ML-r²SCAN+rVV10 predicts that triclinic FrSnSe2S (space group No. 2) has a density of 5.3 g/cm³.
ML-r²SCAN gives tetragonal LaRhAuSi2 (space group No. 119) a density of 8.9 g/cm³.
ML-r²SCAN predicts that orthorhombic Hf15Ni7Ir15Pd (space group No. 44) has a density of 17 g/cm³.
ML-r²SCAN gives Na4(O2)3 (space group Cc) a density of 2.4 g/cm³.
ML-r²SCAN+rVV10 gives SrZn4Se2S3 (space group C2) a density of 4.5 g/cm³.
ML-r²SCAN gives tetragonal CaRh2GaAl (space group No. 129) a density of 6.4 g/cm³.
ML-r²SCAN predicts that monoclinic Ba2In2Al3 (space group No. 12) has a density of 4.6 g/cm³.
ML-r²SCAN predicts that Ba3Mg2Mn5Pt30 (space group P3m1) has a density of 16 g/cm³.